According to ML-r2SCAN on a learned potential's paths, Ba diffusing interstitially in AlInBa₂O₅ in P6₃/mmc (ion charge: 2, path: the easiest) has a diffusion energy barrier of 0.54 eV.